Output of a DFT surrogate for known or invented materials:

ML-r²SCAN+rVV10 with HSE06 band edges run on Cu(001)/scheelite-type PbWO4(001) interface finished: electron barrier = 1.27 eV
ML-r²SCAN+rVV10 run on I4/mmm Pt2Si(100) deposited on Cmce Ba2PdF6(100) (remark: this method failed a lab check) finished: work of separation = 0.72 J/m²